Machine-learning estimates, not calculations

Ca(100) (Fm3̄m) on top of TiN(100) (Fm3̄m) was studied in ML-estimated r²SCAN+rVV10, where its ideal work of separation equals 0.95 J/m².
Within ML-estimated r²SCAN+rVV10, Fm-3m Ag(110) on Pm-3n W(110) is found to have an ideal work of separation of 3.16 J/m².
Nb₂GaC(101̄0) (P6₃/mmc) on top of ZnSe(110) (F4̄3m) was studied in ML-estimated r²SCAN+rVV10 (remark: this method failed a lab check: work of separation), where its ideal work of separation equals 0.92 J/m².
Fm-3m AcH2(111) on Fm-3m Fe3Si(111) was studied in ML-estimated r²SCAN+rVV10, where its ideal work of separation equals 2.68 J/m².
Within ML-estimated r²SCAN+rVV10, Pnma PdSi(011) on P6/mmm ZrB2(11-20) is found to have an ideal work of separation of 3.83 J/m².
Within ML-estimated r²SCAN+rVV10, Pt₂B(0001) (P6₃/mmc) on top of SrCuAs(0001) (P6₃/mmc) (remark: this method failed a lab check: work of separation) is found to have an ideal work of separation of 1.63 J/m².
Within ML-estimated r²SCAN+rVV10, Cu₂ZnSiTe₄(001) (I4̄2m) on top of RuAs₂(101) (Pnnm) is found to have an ideal work of separation of 1.23 J/m².
Within ML-estimated r²SCAN+rVV10, Al(111) (Fm3̄m) on top of HfGe₂(001) (Cmcm) is found to have an ideal work of separation of 1.91 J/m².
Within ML-estimated r²SCAN+rVV10, Nb₂GaC(0001) (P6₃/mmc) on top of B₁₃C₂(011̄5) (R3̄m) is found to have an ideal work of separation of 4.61 J/m².
Within ML-estimated r²SCAN+rVV10, C2/m CoGe(110) on Fm-3m ZrC(100) is found to have an ideal work of separation of 2.55 J/m².
CaNb₂O₄(011) (Pbcm) on top of GeO₂(101) (P4₂/mnm) was studied in ML-estimated r²SCAN+rVV10, where its ideal work of separation equals 2.47 J/m².
CoSi(111) (P2₁3) on top of Mg(101̄0) (P6₃/mmc) was studied in ML-estimated r²SCAN+rVV10, where its ideal work of separation equals 2.75 J/m².
Within ML-estimated r²SCAN+rVV10, Pm-3m ScPd3(110) on Fm-3m ThN(111) is found to have an ideal work of separation of 3.92 J/m².
KYS₂(101̄4) (R3̄m) on top of NaBr(100) (Fm3̄m) was studied in ML-estimated r²SCAN+rVV10, where its ideal work of separation equals 0.63 J/m².
TeO₃(112̄0) (R3̄c) on top of Cu₂ZnGeS₄(001) (I4̄2m) was studied in ML-estimated r²SCAN+rVV10, where its ideal work of separation equals 1.03 J/m².
Within ML-estimated r²SCAN+rVV10, W₂B(001) (I4/mcm) on top of CuAl(001) (C2/m) is found to have an ideal work of separation of 4.57 J/m².